Learned estimates of DFT results for known or invented materials (not first-principles results):

melilite-type Sr2ZnGe2OS6 was studied in ML-r2SCAN, where its sum of infrared (IR) band intensities equals 4523 km/mol. Sr3Al3P5 (R-3c) was studied in ML-r2SCAN+rVV10 and r2SCAN, where its intensity of the strongest IR band equals 1107 km/mol.